# Properties predicted by machine learning for possibly hypothetical materials

ML-r²SCAN+rVV10 run on Zn4Mg2O (I4/mmm, no. 139), (Mg_Zn + Zn_Mg) defect complex, charge: 0 finished: total energy change on exchanging the positions of two nearby atoms = 0.8 eV
ML-r²SCAN run on RbEuGeS4 (P21), Rb and S on each other's sites, charge: 0 finished: total energy change on exchanging the positions of two nearby atoms = 2.7 eV
ML-r²SCAN run on ScPdB (Cmcm, no. 63), (Pd_Sc + Sc_Pd) defect complex, charge: 0 finished: total energy change on exchanging the positions of two nearby atoms = 2.9 eV
ML-r²SCAN+rVV10 run on Ca2SeS (Pmmn, no. 59), (S_Ca + Ca_S) defect complex, charge: 0 finished: total energy change on exchanging the positions of two nearby atoms = 8.6 eV
ML-r²SCAN run on PtPdIn (P-62m, no. 189), (In_Pd + Pd_In) defect complex, charge: 0 finished: total energy change on exchanging the positions of two nearby atoms = 1.0 eV
ML-r²SCAN run on BaCa3(BO3)2F2 (P-3, no. 147), (B_Ca + Ca_B) defect complex, charge: 0 finished: total energy change on exchanging the positions of two nearby atoms = 3.9 eV
ML-r²SCAN run on ZrCrP (Pnma, no. 62), (Cr_Zr + Zr_Cr) defect complex, charge: 0 finished: total energy change on exchanging the positions of two nearby atoms = 2.6 eV
ML-r²SCAN+rVV10 run on C2H6SrSb8O4 (C2/c, no. 15), (Sb_O + O_Sb) defect complex, charge: 0 finished: total energy change on exchanging the positions of two nearby atoms = 3.4 eV